Estimates, from a fitted model

For each compound: ML-estimated hardness [HV]; ML-estimated formation enthalpy per atom [eV/atom]
C2Ti: 2552, -0.37
Au2C2Mg: 379, 0.31
Ca2MgIr4Sn4: 540, -0.55
HfMoPd0.06Pt0.94Ta: 688, -0.58
Co2Sb: 580, -0.06
CNi3Tb: 595, -0.40
Gd0.05La0.95Cl3: 107, -2.80
Ge0.97Fe0.03Te: 116, -0.20
Ti0.934Pt0.152Sn0.7312Al0.1828: 591, -0.56
K3LaTe3: 85, -1.43